amorphous Ti64Hf36 oxide was studied in ML-r²SCAN (remark: a learned potential made the glass), where its ε_s equals 26. Within ML-r²SCAN, potassium oxide glass (remark: a learned potential made the glass) is found to have an ε_s of 11. Within ML-r²SCAN, aluminum silicon calcium oxynitride glass (Si/(Al+Si+Ca) = 0.2, Ca/(Al+Si+Ca) = 0.12, N/(N+O) = 0.25) (remark: a learned potential made the glass) is found to have an ε_s of 9. zirconium hafnium niobium aluminum oxynitride glass (Hf/(Zr+Hf+Nb+Al) = 0.19, Nb/(Zr+Hf+Nb+Al) = 0.11, Al/(Zr+Hf+Nb+Al) = 0.04, N/(N+O) = 0.34) was studied in ML-r²SCAN (remark: a learned potential made the glass), where its ε_s equals 27. Within ML-r²SCAN, Sn₀.₁₁Si₀.₀₇Se₀.₈₂ glass (remark: a learned potential made the glass) is found to have an ε_s of 9. Within ML-r²SCAN, Hf₀.₃₆Ta₀.₃₁Mg₀.₁₇Y₀.₁₆O₁.₉₀₅ glass (remark: a learned potential made the glass) is found to have an ε_s of 18. Within ML-r²SCAN, Y₀.₅₃Ti₀.₄₇O₁.₇₃₅ glass (remark: a learned potential made the glass) is found to have an ε_s of 23. Within ML-r²SCAN, silicon boron oxynitride glass (B/(Si+B) = 0.08, N/(N+O) = 0.41) (remark: a learned potential made the glass) is found to have an ε_s of 5.5. Within ML-r²SCAN, amorphous La73Hf27 oxynitride with 44% N (remark: a learned potential made the glass) is found to have an ε_s of 27. Within ML-r²SCAN, zirconium aluminum oxynitride glass (Al/(Zr+Al) = 0.22, N/(N+O) = 0.9) (remark: a learned potential made the glass) is found to have an ε_s of 27. Zr₀.₄₉Si₀.₅₁ glass (2.215 g/cm3) was studied in ML-r²SCAN (remark: a learned potential made the glass), where its ε_s equals 17. Within ML-r²SCAN, indium titanium oxynitride glass (Ti/(In+Ti) = 0.34, N/(N+O) = 0.53) (remark: a learned potential made the glass) is found to have an ε_s of 24.